# Estimates from a network trained on simulations for real and hypothetical materials

Within ML-r²SCAN+D3, amorphous Si34Ge8Se35Te23 (remark: a learned potential made the glass) is found to have a formation energy of -0.17 eV/atom.

non-crystalline silicon magnesium oxynitride (Si₀.₆₃Mg₀.₃₇O₀.₉₇₄N₀.₄₃₇) was studied in ML-DFT-r2SCAN (remark: a learned potential made the glass), where its formation energy equals -2.29 eV/atom.